Estimates, from a fitted model

compound | ML-estimated volume per atom V₀ [Å³]
CeGeI: 30.3
Y5Pd2Al4 (space group Pbam): 22.3
YbS0.99O0.01: 22.7
NaP2PdS6: 22.8
GdCuSe2Cl0.6Br0.4O6: 16.05
Na2MnAlF7: 12.39
SrZr2SnHgSe8: 26.1
C4I2N4PtRb2: 24.2